# Learned estimates of DFT results for possibly hypothetical materials (not simulated directly)

Calculations on Zn0.5Mg0.5S0.5Se0.5/In0.4375Al0.5625As0.9375Sb0.0625 on GaAs(110) with ML-HSE06 + SOC (remark: this method failed a lab check) yield a VBO (Zn₀.₅Mg₀.₅S₀.₅Se₀.₅ − In₀.₄₃₇₅Al₀.₅₆₂₅As₀.₉₃₇₅Sb₀.₀₆₂₅) of -1.8 eV. With ML-HSE06 + SOC, we obtain for the GaPSb (43.75% Sb)/ZnS₀.₃₁₂₅Se₀.₄₃₇₅Te₀.₂₅ heterojunction (substrate: Si₀.₁₂₅Ge₀.₈₇₅(110)) (remark: this method failed a lab check) a VBO (GaP₀.₅₆₂₅Sb₀.₄₃₇₅ − ZnS₀.₃₁₂₅Se₀.₄₃₇₅Te₀.₂₅) of 0.9 eV. With ML-HSE06 + SOC, we obtain for the Al₀.₄₃₇₅Ga₀.₅₆₂₅P₀.₈₁₂₅Sb₀.₁₈₇₅/GaAs heterojunction (substrate: GaAs(001)) (remark: this method failed a lab check) a VBO (Al₀.₄₃₇₅Ga₀.₅₆₂₅P₀.₈₁₂₅Sb₀.₁₈₇₅ − GaAs) of -0.2 eV. With ML-HSE06 + SOC, we obtain for Ge0.875Sn0.125/GaAs0.625P0.375 on GaAs(001) (remark: this method failed a lab check) a VBO (Ge₀.₈₇₅Sn₀.₁₂₅ − GaAs₀.₆₂₅P₀.₃₇₅) of 0.9 eV.